Rough figures, taken from calculations and perturbed at random.

We report the approximate HSE06 hybrid DFT E(impurity at interface) − E(impurity in bulk Ge) for Pb substituting for Ge or Si at the Ge/Si(111) heterointerface (at a coverage of 1.95 × 10¹⁴ atoms cm⁻²) as -0.22 eV.
The short answer is that the approximate HSE06 hybrid DFT binding energy for E$_F$ at midgap (energy cost of separating the pair) for the $\mathrm{B_{Mg}}$-$\mathrm{Na_{Mg}}$ associate in MgO (magnesium monoxide) (Fm$\bar{3}$m) is 0.94 eV.
With exchange and correlation described by approximate r2SCAN with hybrid band edges, the band offset CBM(La$_{0.6}$Mg$_{0.4}$O$_{0.79}$N$_{0.34}$) − CBM(GaN) for La$_{0.6}$Mg$_{0.4}$O$_{0.79}$N$_{0.34}$/gallium nitride (remark: a learned potential made the glass; this method failed a lab check: barrier for electrons) is 0.86 eV.
Estimated binding energy for $\mathrm{Y_{Sn}}^{+}$ + $\mathrm{Y_{Sn}}^{+}$ + 2 e⁻ -> ($\mathrm{Y_{Sn}}$-$\mathrm{Y_{Sn}}$)$^{0}$ (energy cost of separating the pair) for the $\mathrm{Y_{Sn}}$-$\mathrm{Y_{Sn}}$ associate in alpha-tin(II) oxide (P4/nmm) (approximate HSE06 hybrid DFT): about 0.8 eV.
Within the approximate HSE06 hybrid DFT approximation, the energy to transfer the dopant from the AlN interior to the interface for O incorporated on the N sublattice at the AlN-on-GaN(0001) interface (at a coverage of 2.85 × 10¹⁴ atoms cm⁻²) takes the value -0.3 eV.
Approximate r2SCAN+rVV10 with HSE06 band edges predicts the band offset CBM(SiH) − CBM(antimonene) for SiH on antimonene to be 0.8 eV.
Note on the zinc selenide/MgS$_{0.875}$Te$_{0.125}$ interface grown on GaAs(001): band offset CBM(MgS$_{0.875}$Te$_{0.125}$) − CBM(ZnSe) with approximate HSE06+SOC is 0.5 eV.
The entry for Ta-vacancy-assisted migration of Ta-site In in bcc elemental tantalum (Im$\bar{3}$m) records the approximate r2SCAN meta-GGA vacancy formation energy as 3.3 eV.
